Ca₄CoCu₃Ni₃Ta (Pmm2, orthorhombic), (001) surface
functional: ML-RPBE
RPBE-calculated oxygen adsorption energy ΔE_O*: -1.34 eV

Ba₂InSbSe₅ (Cmc2₁, orthorhombic)
functional: ML-r2SCAN+rVV10
remark: without LO-TO splitting
ω_max(Γ): 241 1/cm

P6/mmm TiB₂(0001) deposited on Pnma TiSi(001)
functional: ML-r2SCAN+rVV10
remark: this method failed a lab check
work per unit area to separate the interface into two free surfaces: 4.41 J m-2

Ca₄CoHf₅O₂₈SbTi₅ (P1, triclinic)
functional: ML-DD-RSH-CAM with spin-orbit coupling
predicted band gap: 5.26 eV